Estimates for ideal, clean interfaces

According to ML-predicted r²SCAN+rVV10, a Co2FeSi(110)/Ag(100) junction has a work of separation (WoS) of 2.56 J m⁻².
According to ML-predicted r²SCAN+rVV10, a SrIn2O4(101)/MgBr2(0001) junction has a work of separation (WoS) of 0.22 J m⁻².
At the ML-predicted r²SCAN+rVV10 level, Pnma SrNbO3(101) on Pnnm OsP2(101) (remark: this method failed a lab check: work of separation) shows a work of separation (WoS) of 2.26 J m⁻².
At the ML-predicted r²SCAN+rVV10 level, a TbHg(100)/TiSi2(021) (Cmcm) junction shows a work of separation (WoS) of 3.03 J m⁻².
According to ML-predicted r²SCAN+rVV10, a Nb2B3(010)/Pt(110) junction has a work of separation (WoS) of 5.67 J m⁻².
At the ML-predicted r²SCAN+rVV10 level, a Ta5B6(010)/PdSi(101) junction shows a work of separation (WoS) of 3.8 J m⁻².
According to ML-predicted r²SCAN+rVV10, Cmcm BaZnOS(110) on Pnma CaH2(001) has a work of separation (WoS) of 1.41 J m⁻².
At the ML-predicted r²SCAN+rVV10 level, a TbZn(111)/ZrRu(100) junction shows a work of separation (WoS) of 4.03 J m⁻².
At the ML-predicted r²SCAN+rVV10 level, P42/mnm IrO2(100) on Fm-3m YSe(100) shows a work of separation (WoS) of 3.55 J m⁻².
According to ML-predicted r²SCAN+rVV10, a Ta5N6(0001)/hexagonal CdSe(0001)A junction (remark: this method failed a lab check: work of separation) has a work of separation (WoS) of 2.09 J m⁻².
According to ML-predicted r²SCAN+rVV10, the La(111)/Ti-terminated Ti2SC(0001) (211 MAX structure) interface (remark: this method has passed no lab check, and failed one on pairs that react) has an interfacial cleavage energy of 2.63 J m⁻².
According to ML-predicted r²SCAN+rVV10, Pm-3n Cr3Si(111) on P-3m1 SrMg2Sb2(0001) (remark: this method failed a lab check: work of separation) has a work of separation (WoS) of 2.02 J m⁻².
According to ML-predicted r²SCAN+rVV10, P4/mmm CoPt(001) on Fd-3m Si(110) (remark: this method failed a lab check: work of separation) has a work of separation (WoS) of 4.69 J m⁻².
At the ML-predicted r²SCAN+rVV10 level, a hexagonal La(0001)/FePt(101) junction shows a work of separation (WoS) of 3.41 J m⁻².
According to ML-predicted r²SCAN+rVV10, a LaRh(001)/Sn(101) junction has a work of separation (WoS) of 2.22 J m⁻².
At the ML-predicted r²SCAN+rVV10 level, an Y5Ge3(10-10)/LaP(100) junction (remark: this method failed a lab check: work of separation) shows a work of separation (WoS) of 1.7 J m⁻².
At the ML-predicted r²SCAN+rVV10 level, P63/mmc Re(0001) on P63/mmc Ti3Al(0001) shows a work of separation (WoS) of 5.19 J m⁻².
At the ML-predicted r²SCAN+rVV10 level, a Ta4AlC3(0001)/TaC(100) junction shows a work of separation (WoS) of 3.68 J m⁻².
According to ML-predicted r²SCAN+rVV10, Pm-3m ScRh3(100) on P63/mmc Zr2InN(0001) has a work of separation (WoS) of 5.88 J m⁻².
According to ML-predicted r²SCAN+rVV10, a TaO2(100)/ZrN(100) junction has a work of separation (WoS) of 1.37 J m⁻².
According to ML-predicted r²SCAN+rVV10, I41md NbP(001) on P42/mnm MgF2(101) (remark: this method failed a lab check: work of separation) has a work of separation (WoS) of 1 J m⁻².
At the ML-predicted r²SCAN+rVV10 level, a CaCO3(0001)/LiNbO2(0001) junction shows a work of separation (WoS) of 0.74 J m⁻².
At the ML-predicted r²SCAN+rVV10 level, a NbRu(101)/MnGa(001) junction shows a work of separation (WoS) of 4.17 J m⁻².
According to ML-predicted r²SCAN+rVV10, a Mo2N(101)/cubic CsPbBr3(110) junction (remark: this method failed a lab check: work of separation) has a work of separation (WoS) of 1.42 J m⁻².
At the ML-predicted r²SCAN+rVV10 level, a Cr(100)/bcc W(100) junction shows a work of separation (WoS) of 4.21 J m⁻².
According to ML-predicted r²SCAN+rVV10, a Sn(100)/SiSe2(100) junction (remark: this method failed a lab check: work of separation) has a work of separation (WoS) of 0.21 J m⁻².
According to ML-predicted r²SCAN+rVV10, Ru(0001) on TiB(210) (FeB structure) (remark: this method has passed no lab check, and failed one on pairs that react) has an interfacial cleavage energy of 5.73 J m⁻².
According to ML-predicted r²SCAN+rVV10, Pnma ZrPtGe(100) on P63/mmc NiSb(10-10) has a work of separation (WoS) of 3.19 J m⁻².
At the ML-predicted r²SCAN+rVV10 level, the Na(110)/Na2O(110) (antifluorite structure) interface (remark: this method failed a lab check: a work of adhesion's change between two substrates) shows an interfacial cleavage energy of 0.57 J m⁻².
According to ML-predicted r²SCAN+rVV10, a Ni3Ge(110)/Ir3Si(101) junction has a work of separation (WoS) of 4.79 J m⁻².
At the ML-predicted r²SCAN+rVV10 level, I4/mmm Li2CN2(100) on I41/amd ThCl4(101) shows a work of separation (WoS) of 0.33 J m⁻².
At the ML-predicted r²SCAN+rVV10 level, the Sb(0001)/SiC(10−10) (4H structure) interface (remark: this method failed its lab check) shows an interfacial cleavage energy of 1.34 J m⁻².